Neither calculated nor measured, every value below is a machine-learned model's estimate of what the named method would find. Some random noise has been added.

For Lu on SiGe(001) with a single Zr interstitial at the interface (remark: an idealized interface), the solute segregation energy (energy with the dopant at its preferred interface site less that with it in the semiconductor) expected from surrogate r2SCAN is -1.4 eV.
Next is an extra Ta atom between lattice sites and the Sc interstitial in adjacent positions in the α-Al2O3 lattice (remark: all defects neutral), where surrogate HSE06 puts the pairwise binding energy at 1.4 eV.
The surrogate HSE06 value of the attachment energy (one extra neutral interstitial joining a neutral cluster, positive if bound) for a single F interstitial held at the SV cluster in germanium is about 2.37 eV.
The value we adopt for the surrogate r2SCAN+rVV10 interfacial work of separation of Cu(111) in contact with MgF2(110) (rutile structure) across an interface containing C at 10.1 atoms per nm² (remark: this method failed a lab check: a work of adhesion's change between two substrates) is 0.43 J/m².
We consider Ge (Fd-3m) containing the Mo interstitial attached to a vacant site bordered by one B in substitutional positions, for which the surrogate HSE06 trap binding energy (last interstitial only, all species neutral, positive if trapped) is 4.3 eV.
The surrogate r2SCAN+rVV10 result for the relaxed work of separation of a film of In(101) on RhSi(110) (FeSi structure) with 7.6 atoms/nm² of C at the interface (remark: this method has passed no lab check, and failed one on pairs that react) is about 1.77 J/m².
